"the La-Er-Os-Pb compound La$_{0.4}$Er$_{0.6}$Os$_2$Pb$_{9.74}$","ML-estimated Vickers hardness","2.06 GPa"